Task: estimate the ML-r2SCAN+rVV10 result for Ge3Te2S [Pnma, No. 62].
Answer: incompressibility 26.7 GPa

Task: estimate the ML-r2SCAN+rVV10 result for CdGa2TeSe3 [P1, No. 1].
Answer: hole effective mass mh* 0.63 m_0

Task: estimate the ML-r2SCAN with HSE06 band edges result for interstitial In in InAl3O6 [P-1] (remark: further charges may be stable).
Answer: charge-state transition level (+/0) referenced to the VBM 4.66 eV

Task: estimate the ML-DD-RSH-CAM with spin-orbit coupling result for Rb2HgTiS4 [Fddd, No. 70].
Answer: predicted Eg 3.98 eV

Q: What does ML-DFT (r2SCAN) give for the (100) face of HfGdCu [P4/nmm, No. 129]?
A: The WF is 3.23 eV.

Task: estimate the ML-DFT (r2SCAN) result for LiCr2AgPo2O12 [C2/m] (at 300 K).
Answer: isotopically pure lattice thermal conductivity 1.66 W/m-K

Task: estimate the ML-hybrid DFT (HSE06) result for Sr4Si3O10 [Cmce].
Answer: high-frequency dielectric constant 2.94

Task: estimate the ML-HSE06+D3 result for PbIn2S4 [C2/m].
Answer: formation energy -0.64 eV per atom